Estimated by a model fitted to DFT

{"formula": "P6/mmm CoSn(20-21)/P-3m1 titanium diselenide (0001)", "xc": "ML-predicted r²SCAN+rVV10", "separation work [J/m2]": 0.84}
{"formula": "I41md NbP(101) on R-3m CuGaO2(11-20)", "xc": "ML-predicted r²SCAN+rVV10", "remark": "this method failed a lab check: work of separation", "separation work [J/m2]": 1.71}
{"formula": "Pm-3m CsBr(110) on F-43m TbNiSb(100)", "xc": "ML-predicted r²SCAN+rVV10", "separation work [J/m2]": 0.64}
{"formula": "Fd-3m LiZn(110) on P63/mmc AgAlO2(10-10)", "xc": "ML-predicted r²SCAN+rVV10", "remark": "this method failed a lab check: work of separation", "separation work [J/m2]": 1.75}
{"formula": "P63/mmc vanadium phosphide (10-10)/I4/mcm Ta2Ni(101)", "xc": "ML-predicted r²SCAN+rVV10", "separation work [J/m2]": 4.2}
{"formula": "I4/mmm terbium oxytelluride (101)/Pnma strontium zinc oxide (100)", "xc": "ML-predicted r²SCAN+rVV10", "separation work [J/m2]": 1.49}
{"formula": "P4132 Mo3Al2C(100)/Fmmm Cs2P3(001)", "xc": "ML-predicted r²SCAN+rVV10", "remark": "this method failed a lab check: work of separation", "separation work [J/m2]": 0.57}
{"formula": "Fm-3m holmium monosulfide (100)/Cmcm scandium monogermanide (010)", "xc": "ML-predicted r²SCAN+rVV10", "separation work [J/m2]": 1.85}